Estimates, from a fitted model

For each compound: ML-estimated ionization energy [electron-volts]; ML-estimated Debye temperature [kelvins]; ML-estimated thermal conductivity [W/(m K)]
CeTeCl (Pnma): 5.10 226 1.17
ordered Al0.25In0.75Sb: 4.78 222 5.3
Cd4GeLu2Na2S10: 6.36 243 1.01
SrAg3I5: 6.39 112 0.222
BiCu3Te3: 4.91 162 0.68
CF5I3N2Sn: 7.01 132 0.97
CaSnH5Br3N2: 6.09 191 0.86
Ag3In3S8Se4Y4: 6.13 226 1.05
Eu0.7Sr0.3Zn2Sb2: 4.11 200 1.61
PPdS3: 6.25 191 4.55
LiBr0.62I0.38: 7.29 222 0.92
Ca2AgH5: 4.34 418 3.29
Cs3I9Lu2: 5.73 105 0.461
B2Br2H6STe: 6.55 168 1.26
AsIn3Se3: 5.95 185 1.50
AsK2Rb: 2.02 180 0.81
InP0.96Sb0.04: 5.63 296 22.8
AsNiSe3: 5.77 198 2.91
AlS: 6.61 323 11.6